Rough figures, taken from calculations and perturbed at random.

The shift of the electron barrier obtained with approximate r2SCAN (VASP, relaxed) for carbon replacing silicon at site 1 (surrounded by 2 Ge and 2 Si) in atomic layer 2 of sample 17 of an amorphous Ti0.50(Si,Ge)0.50 contact on Si0.5Ge0.5 is 0.0 eV.
Using approximate HSE, we find that the transition level below conduction band (0/-3) for a complex of a Sc vacancy defect and O-site N in cubic Sc2O3 (Ia-3) is 2.44 eV.
Property: segregation energy per defect; system: Mo Σ3(112) GB + C_i (interstitial site 2) + V_Mo (tight site) in a 2× cell; approximate r2SCAN (Ansatz, on a learned potential's structure, grain ang: 14, mesh ang: 32, relaxed ang: 10) value: about -1.1 eV.
Approximate HSE | Al on Si's site next to interstitial Fe in diamond cubic Si (Fd-3m) | transition level below conduction band (+1/0) | about 1.03 eV
Method: approximate HSE; property: segregation energy (from the interior of Si); structure: Al in place of Ge or Si at the interface of Si0.5Ge0.5 on Si(110) (1.19×10¹⁴ per cm²) (remark: the alloy is an ordered stand-in); value: about -0.26 eV.
In the approximate HSE description of a complex of Zr-site Sr and O-site N in monoclinic ZrO2 (remark: N_O–Sr_Zr(0) has rearranged away from the named sites; the host may rearrange around N_O–Sr_Zr(0)), the transition level above valence band (0/-1) is 2.58 eV.
For the binding energy (positive if they attract) (between neutral defects) of a complex of Sb-site Te and Sb-site Te in zinc-blende GaSb (F-43m), approximate HSE yields about -0.20 eV.
At the approximate r2SCAN+rVV10 with HSE06 band edges level, the electron barrier for single-layer molybdenum disulfide supported on hafnium nitride (100) (remark: this method failed a lab check: a barrier's change between two contacts, against spectra) is about 0.23 eV.
In this work, the migration barrier (along [0 1 0]) for Si diffusing interstitially in monoclinic ZnGaInO4 (P2/m, ordered crystalline, net charge +4) (remark: In r2SCAN a form with the displaced host atom further from the guest, or the host further rearranged, lies up to 0.4 eV below the lowest compact form) at the approximate HSE level is 2.1 eV.
The approximate HSE result for the binding energy (positive if they attract) (between neutral defects) of a complex of Ga-site Ge and Ga-site Cd in alpha-GaN is 3.61 eV.
The table lists the approximate r²SCAN shift of the band offsets (In0.5Al0.5P less In0.5Ga0.5P) for B substituting for Al, Ga or In at the In0.5Al0.5P/In0.5Ga0.5P(001) interface (0.78×10¹⁴ per cm²) as about 0.01 eV.
